Approximate values from a learned model (not first-principles results):

Au3Cu3Zn6Ca12N10 (space group Pnma), (001) surface by ML-r2SCAN -> WF 2.76 eV
SrRhSb (space group P21/c), (100) surface by ML-r2SCAN -> WF 2.84 eV
Ti4Ca6Na15N6 (space group P3m1), (01-13) surface by ML-r2SCAN -> WF 2.83 eV
NbOsB (space group Pbam), (210) surface by ML-r2SCAN -> WF 4.67 eV
TiTm (space group Pm-3m), (111) surface by ML-r2SCAN -> WF 3.21 eV
germanium telluride (GeTe) (space group R-3m), (0001) surface by ML-r2SCAN+rVV10 -> WF 4.30 eV
IrNd5Se4 (space group I4/m), (130) surface by ML-r2SCAN -> WF 2.86 eV
Ru4VSi3 (space group Im-3m), (100) surface by ML-r2SCAN -> WF 4.31 eV
Sc2Ti3Si4 (space group P21/c), (111) surface by ML-r2SCAN -> WF 3.88 eV
Ta4N5 (space group I4/m), (100) surface by ML-r2SCAN -> WF 3.62 eV
ditantalum hydride (Ta2H) (space group C222), (110) surface by ML-r2SCAN+rVV10 -> WF 4.26 eV
Bi8Rh8O27 (space group R3m), (0001) surface by ML-r2SCAN+rVV10 -> WF 5.09 eV